Surrogate-model predictions

compound; system; method; migration barrier [eV]
diamond-cubic Si; diffusion of the Ca_Si-V_Si complex, q = 0; surrogate DFT-HSE06; 2.51